Output of a DFT surrogate

According to ML-r²SCAN+rVV10, Si–C glass (43 at.% Si and 57 at.% C, density 2.397 g/cm³) (remark: a learned potential made the glass) has an elastic modulus of 210 GPa.
At the ML-r2SCAN meta-GGA level, Y5Tl2Po2Te6 [I4/mmm] shows an average linear thermal expansivity at T = 300 K of 15 10⁻⁶/K.
At the ML-r2SCAN meta-GGA level, Ba4SeO3 [Pm-3m] shows an isotropic average of the lattice thermal conductivity tensor at 300 K without isotopic disorder (phonon Boltzmann equation, r2SCAN meta-GGA) of 1.8 W/(m·K).
According to ML-r²SCAN and r²SCAN+rVV10, copper(I) tetrathiomolybdate (Cu2MoS4) [I-42m] has an optical dielectric constant of 7.0.